We used a machine-learned model to estimate what the named method would give for every value below; these are not calculations or measurements. Some random noise has been added.

This section concerns Eu (bcc) on Si(001) with one Sn atom in place of a host Si atom at the interface (remark: an idealized interface), whose dopant segregation energy in surrogate r2SCAN is about -2.23 eV.
Evaluating the binding energy of the added interstitial for a single Li interstitial bound to the vacancy-centred BeV cluster in Ge (Fd-3m) (remark: all defects neutral) with surrogate HSE06 gives 1.85 eV.
Our surrogate HSE06 estimate of the pair binding energy (energy of the isolated neutral defects minus that of the neutral pair) for a single C interstitial and the Zn interstitial side by side in SiGe, ordered as zinc blende (the real alloy is random) is 1.7 eV.
For Rh(111) on LaAlO3(10-14) (rhombohedral perovskite structure) with 1.2e15 H atoms per square centimetre trapped beneath the film (remark: this method failed a lab check: a work of adhesion's change between two substrates), surrogate r2SCAN+rVV10 gives the work of separation after relaxation as 0.72 J/m2.
For substitutional Te on the O site adjacent to Ti at an interstitial site in Y2O3 (Ia-3), surrogate HSE06 gives the binding energy (cost of moving the two defects far apart, all species neutral) as 0.1 eV.
For reference, the surrogate HSE06 neutral binding energy (referenced to the two isolated neutral defects, positive if pairing is favoured) for the nearest-neighbour configuration of Al on the Ge sublattice and Cu on the Ge sublattice in Ge (Fd-3m) is -0.06 eV.
We report the surrogate HSE06 pair dissociation energy (energy needed to split the neutral pair into isolated neutral defects) for one F atom in an interstitial position paired with substitutional Mn on the Ga site at nearest-neighbour distance in wurtzite GaN as 1.50 eV.
The relaxed film-substrate work of separation for Au(001) in contact with V-ended aluminium diboride-type VB2(0001) across an interface containing Cl at a dose of 2.2e14 cm^-2 (remark: this method has passed no lab check, and failed one on pairs that react), according to surrogate r2SCAN+rVV10, is 3.0 J/m2.
This section concerns a single Hf atom replacing Ge in the first coordination shell of the Te-on-O substitution in rutile GeO2, whose binding energy (drop in energy from two distant neutral defects to one neutral pair) in surrogate HSE06 is 0.1 eV.
For substitutional Sb at the Ir (fcc)/Si(110) interface (remark: an idealized interface), the best-site segregation energy at the surrogate r2SCAN level of theory is -0.67 eV.
This section concerns an overlayer of Au(111) on Ga2O3(11-20) (corundum structure) with 3.9e14 atoms/cm² of F at the buried interface (remark: this method failed a lab check: a work of adhesion's change between two substrates), whose separation energy per unit area (after relaxation, impurity kept on the side that minimizes the energy) in surrogate r2SCAN+rVV10 is about 1.32 J/m².
Surrogate r2SCAN | Mg substituting for Si at the buried interface of Ti5Sn3-covered Si(111) (remark: an idealized interface) | dopant segregation energy (best interface site relative to the semiconductor interior, negative if the interface is preferred) | -2.7 eV
Surrogate r2SCAN bulk-to-interface transfer energy (dopant energy at the best interface site minus that in the semiconductor) for substitutional In on the Ge site at the interface of Y3Si5 on Ge(111) (remark: an idealized interface): -0.5 eV.
